Estimates, from a fitted model

Each compound, then its ML-estimated fundamental band gap [electron volts]
Rb1.97Cu0.03O (Fm-3m) is 2.0
AgAl0.99Ga0.01Te2 is 2.2
As10Ba3Mo2Zn6 is 0.46
Ag2Ba3Ge2Se8 (I-43d, No. 220) is 1.9
AsRbZn is 1.2
O7RbSe2Ta is 4.5
Al0.62Sb1.38Se0.3 is 0.9
Br2IrO is 1.1
Ag3Ta2AsS11 is 1.7
Li2BeF2.4H1.6 is 7.7
Be3Te6Yb2 is 1.1
Rb1.52Cs0.48PtSe2 is 1.7
K4PdCl6 is 2.0
AlLiO7V2 is 3.0
Zn4S5.52SnCo0.005Se0.48 is 2.5
Cl6K4Pb is 4.3
LiCl0.4Br0.6O2 is 4.5
Li0.24Ag0.08Pb2Se3 is 0.72
CrS3Tb is 1.2
Cu1.42Ag0.58ZnSnSe4 is 1.0
RhSbSe is 0.74
CsCuNd2Se4 (Cmcm) is 1.6
Be3Al1.8Si6Rh0.2O18 is 6.1
Nd0.01Tb1.99O3 is 4.4
FeF1.2Cl0.8 is 4.5
Be3Na2Sn2Te8 is 0.9
Li3.68Cs0.32WO5 is 4.2
AlO6PSr2 is 6.5
KScCl4 is 4.9
B2N2RuS2 is 2.1
AgIn0.3P2S6Sc0.7 is 2.1
Cs2Hg3MnTe5 is 1.3